Surrogate-model predictions

Crystal	Method	Remark	W_sep [J/m2]
Al (111) deposited on GaAsO₄ (011̄2)	ML-r2SCAN+rVV10	this method failed a lab check: work of separation	1.6
AlN (101̄0) deposited on BaSiF₆ (101̄0)	ML-r2SCAN+rVV10	-	0.9